Estimates from a network trained on simulations for real and hypothetical materials:

At the ML-r²SCAN level, a dilute Sn solute in Mo [Im-3m] shows a heat of solution from its element of 0.6 eV.
At the ML-r2SCAN+rVV10 level, PF3 [Pna21] shows a predicted band gap of 5.9 eV.
According to ML-r2SCAN+rVV10, MoOs3Al2 [P42/mnm] has a predicted band gap of 0.0 eV.
According to ML-r2SCAN+rVV10, the (11-20) facet of hexagonal samarium nickel aluminum sulfide (Sm3NiAlS7) [P63] (from the bulk band edges) (remark: 4f levels left out) has an ionization energy of 4.4 eV.
According to ML-r²SCAN, orthorhombic NaGa3P6O20 [C2221] has a hole mass of 7 m_e.
According to ML-r²SCAN, the (103) surface of BaLa2S2F4 [I4/mmm] has a surface energy of 0.6 J/m2.
According to ML-r²SCAN, Ta3Ru/a-HfO2 (remark: a learned potential made the glass) has a unrelaxed work of separation of 3.3 J/m².
At the ML-r2SCAN+rVV10 with HSE06 band edges level, cubic Sc2O3(100) on a cubic Si(110) substrate shows a valence offset (film less substrate) of -3.5 eV.
At the ML-RPBE level, the (0001) facet of hexagonal beryllium vanadium sulfide (BeV4S8) [P63/mmc] shows an adsorption energy of O by RPBE of 0.2 eV.
According to ML-r²SCAN, the (001) facet of tetragonal terbium cobalt germanide (TbCo2Ge2) [I4/mmm] has a surface energy of 1.5 J/m2.
At the ML-HSE06 level, trigonal Ge7Ni5 [P31m] shows a predicted band gap of 0.0 eV.
At the ML-r²SCAN level, tetragonal aluminum arsenide (Al5As2) [P-4m2] shows a shear modulus of 32 GPa.
At the ML-r²SCAN level, the (010) surface of AlSiBO5 [P21] shows an ionization energy of 8.1 eV.
At the ML-HSE06 level, hexagonal aluminum oxide (AlO) [P63/mmc] shows a predicted band gap of 2.5 eV.
According to ML-r²SCAN, rhombohedral Li8Ca5Eu2Ni2Sb5 [R-3m] has a bulk modulus of 38 GPa.
According to ML-r²SCAN, Y5TiMnPd2Pt7 [C2/m] has a plasma frequency of 2.7 eV.
According to ML-r²SCAN, largely disordered ReTl on amorphous HfO2 with 4.5 O/nm² between them (remark: a learned potential made the glass) has a unrelaxed work of separation of 1.7 J/m².
At the ML-DD-RSH-CAM level, Pr at the Sr position (Pr_Sr) in orthorhombic strontium hafnium oxide (SrHfO3) [Pnma] (remark: further charges may be stable; 4f levels left out) shows a transition level above valence band (+1/0) of 6.7 eV.
According to ML-r²SCAN, Mn3Be/a-HfO2 (remark: a learned potential made the glass; this method failed a lab check) has an effective work function of 3.9 eV.
At the ML-HSE06+SOC level, the AlSb/InAlSb (25% In) interface on GaP0.1875Sb0.8125(001) (remark: this method failed a lab check) shows an electron barrier from the first layer into the second of 0.0 eV.
At the ML-HSE06 level, hexagonal Sb9O21(PO4) [P-6c2] shows an electronic permittivity of 3.5.
According to ML-r2SCAN+U, monoclinic Na2VHO2 [C2/m] has a hole mass of 6 m_e.
According to ML-r2SCAN+rVV10, glassy SiZnZrOx (Si:Zn:Zr = 62:23:15) (remark: a learned potential made the glass) has a density of 3.2 g/cm³.
According to ML-r2SCAN+rVV10 with HSE06 band edges, a film of cubic LaSe(100) on orthorhombic SrZrO3(010) (remark: this method failed a lab check) has an electron barrier of 0.4 eV.
At the ML-r2SCAN+rVV10 level, glassy AlZrSrOx (Al:Zr:Sr = 43:31:26) (remark: a learned potential made the glass) shows a density of 4.2 g/cm³.
At the ML-r²SCAN level, cubic intermetallic Ca6Mg2Ir [Fm-3m] shows a plasma frequency of 3.4 eV.
At the ML-HSE06 level, Pt on Cd's site in CdMgGe2P4 [I-4] (remark: further charges may be stable) shows a transition level above valence band (0/-1) of 1.1 eV.
According to ML-r2SCAN with HSE06 band edges, a Sr-on-Al antisite defect (Sr_Al) in tetragonal strontium aluminum oxide (Sr3Al2O6) [I4/mmm] (in the growth that favours it most) (remark: further charges may be stable) has a formation energy with Fermi level in mid gap of 1.9 eV.
According to an ML model of the study of a defect (r2SCAN, against HSE06's band edges, with one trapped carrier's self-interaction removed), Co at the Ca position (Co_Ca) in orthorhombic antiperovskite Ca3GeO [Pnma] (remark: further charges may be stable) has a defect's formation energy in mid-gap, under the growth that favours it of 2.0 eV.
According to ML-r2SCAN+rVV10 with HSE06 band edges, cubic GaN(110) on an orthorhombic PbZrO3(001) substrate has a valence offset (film less substrate) of 0.6 eV.
According to ML-r2SCAN+rVV10, Fm-3m LuS(100) on Fm-3m HfN(100) (remark: this method failed a lab check) has a work of separation of 1.3 J/m².
According to ML-r2SCAN+rVV10, glassy Si-B-O-N (cation ratio Si:B = 91:9, N/(N+O) = 0.2) (remark: a learned potential made the glass) has a density of 2.3 g/cm³.